- Ca2KNa3S8Sn2 (space group P2, #3), temperature: 300: ML-r²SCAN isotopically pure average lattice thermal conductivity at 300 K (r2SCAN, BTE) 0.96 W m-1 K-1
- In2PN (space group P42/mnm), at 300 K: ML-r²SCAN κL (isotopically pure) 28.3 W m-1 K-1
- Ag2Zr3OF12 (space group R-3m), at 300 K: ML-r²SCAN κL (isotopically pure) 1.25 W m-1 K-1
- Au4Cu3P3S8Se4 (space group P21/c, #14), temperature: 300 K: ML-r²SCAN κL (isotopically pure) 0.61 W m-1 K-1
- Ag3AuO4Si (space group P-1, #2): ML-r²SCAN isotopically pure average lattice thermal conductivity at 300 K (r2SCAN, BTE) 1.13 W m-1 K-1
- Cu3O7Sn2 (space group Cmc21, #36), temperature: 300 K: ML-r²SCAN κL (isotopically pure) 7.3 W m-1 K-1
- Ge3P4 (space group P-43m, #215), temperature: 300 K: ML-r²SCAN κL (isotopically pure) 28.9 W m-1 K-1
- FeIn2TeO8 (space group Cmmm), at 300 K: ML-r2SCAN+U κL (isotopically pure) 11.2 W m-1 K-1
- B2InO6Y (space group Cmcm, #63), temperature: 300 K: ML-r²SCAN κL (isotopically pure) 8.7 W m-1 K-1
- BiCu2O4Tl (space group P3121, #152), temperature: 300: ML-r²SCAN isotopically pure average lattice thermal conductivity at 300 K (r2SCAN, BTE) 1.01 W m-1 K-1
- BiLa2Mn2NO3Te (space group Pm, #6), temperature: 300: ML-r²SCAN isotopically pure average lattice thermal conductivity at 300 K (r2SCAN, BTE) 3.3 W m-1 K-1
- CrS3Sm (space group Pnma, #62), temperature: 300 K: ML-r2SCAN+U κL (isotopically pure) 4.7 W m-1 K-1